Neural-network predictions for possibly hypothetical materials

Calculations on ScH2 in contact with CdSe(0001) with ML-DFT-r2SCAN yield an interface energy E_int of -0.90 J/m^2.

With ML-DFT-r2SCAN, we obtain for PdCu3 in contact with InAlAs2(001) an interface energy E_int of 0.67 J/m^2.

Calculations on GdB2 in contact with GaN(0001) with ML-DFT-r2SCAN yield an interface energy E_int of 0.01 J/m^2.

Calculations on NbB2 in contact with BAs(110) with ML-DFT-r2SCAN yield an interface energy E_int of 1.80 J/m^2.

Calculations on YAg in contact with 3C-SiC(100) with ML-DFT-r2SCAN yield an interface energy E_int of 1.37 J/m^2.

With ML-DFT-r2SCAN, we obtain for LaGe in contact with GaP(100) an interface energy E_int of -0.39 J/m^2.

With ML-DFT-r2SCAN, we obtain for TiSi2 in contact with SiGe(100) an interface energy E_int of 1.52 J/m^2.

Calculations on VN in contact with AlN(10-10) with ML-DFT-r2SCAN yield an interface energy E_int of 1.88 J/m^2.

With ML-DFT-r2SCAN, we obtain for LaSi in contact with O-terminated diamond(111) an interface energy E_int of -5.91 J/m^2.

Calculations on Pt2Ga3 in contact with InP(100) with ML-DFT-r2SCAN yield an interface energy E_int of 0.76 J/m^2.

Calculations on V3B2 on BAs(001) with ML-DFT-r2SCAN yield an interface energy E_int of 1.85 J/m^2.

Calculations on TiPdGe in contact with 3C-SiC(100) with ML-DFT-r2SCAN yield an interface energy E_int of 1.53 J/m^2.